Surrogate-model predictions.

glassy B33.4Sr5.9La3O52.6N5.2 was studied in ML-r²SCAN+rVV10 (remark: a learned potential made the glass), where its Young's modulus E equals 54 GPa.